Machine-learning estimates, not calculations

Q: What does ML-HSE06 give for the nearest-neighbour pair of Cd on the Hf sublattice and one C atom in place of a host O atom in polar orthorhombic HfO2 (remark: shallow levels aren't counted)?
A: The energy of the 0/-2 transition below the conduction band bottom is 2.47 eV.